Predictions of a model fitted to DFT for materials that may not exist (not simulated directly).

trigonal Zr3TeSeS4 (No. 164)
functional: ML-DFT-HSE06
estimated band gap: 0.5 eV

trigonal Ba3MgRu2O9 (No. 164), (Mg_Ru + Ru_Mg) defect complex, charge: 0
functional: ML-DFT-r2SCAN
energy to exchange two nearby atoms: 1.6 eV

trigonal ZnAl5 (No. 164)
functional: ML-r2SCAN, quasi-harmonic to first order
mean linear thermal expansion at 300 K by r2SCAN: 19 10⁻⁶/K

orthorhombic Mn3Rh4Sn(110) surface (No. 42)
functional: ML-DFT-r2SCAN
surface energy: 1.9 J/m2

orthorhombic In2Si3Hg4O13(102) surface (No. 62)
functional: ML-DFT-r2SCAN
surface energy: 0.8 J/m2

triclinic Rb2GaBO4 (No. 2)
functional: ML-DFT-HSE06
electronic permittivity: 2.6

tetragonal Sr5MgNi2 (No. 140)
functional: ML-DFT-r2SCAN
plasma frequency: 2.1 eV

amorphous Zr62Zn24Ti14 oxide
functional: ML-r2SCAN with HSE06's shift
remark: a learned potential made the glass; this method failed a lab check
estimated Tauc gap: 4.5 eV

film of a-Zr0.9Si0.1O1.22N0.52 on Si3Ge
functional: ML-r2SCAN with hybrid band edges
remark: a learned potential made the glass; this method failed a lab check
electron barrier: 0.9 eV

Ni11O10 (P-3m1), (01-13) surface
functional: ML-DFT-r2SCAN
ionization energy: 4.2 eV

rhombohedral BaGeF6(01-12)/orthorhombic CrSBr(001) heterojunction
functional: ML-r2SCAN+rVV10 with HSE06 band edges
valence offset (film less substrate): -3.5 eV

tantalite (iron(II) tantalate), vacancy-mediated O self-diffusion, ion charge: -2, path: the easiest
functional: ML-r2SCAN+U on a learned potential's paths
migration barrier: 1.2 eV